Surrogate-model predictions for known or invented materials:

When amorphous S₁₃Se₈₁Si₆ is calculated with ML-r²SCAN with HSE06's shift (remark: a learned potential made the glass; this method failed a lab check), the estimated optical band gap (Tauc) is 1.56 eV.
When amorphous Al₀.₇₈Zn₀.₂₂OxNy (N/(N+O) = 0.23) is calculated with ML-r²SCAN with HSE06's shift (remark: a learned potential made the glass; this method failed a lab check), the estimated optical band gap (Tauc) is 3.87 eV.